Task: estimate the ML-DFT-r2SCAN result for a neutral Na vacancy in NaBC [P63/mmc] (Na-rich).
Answer: unrelaxed formation energy 1.87 eV